Surrogate-model predictions

At the surrogate HSE06 level, Na on Sc's site next to Zr on Sc's site in C-type Sc2O3 shows a binding energy (positive if they attract) (Na_Sc(-2) + Zr_Sc(+1) → Na_Sc–Zr_Sc(-1)) of 0.64 eV.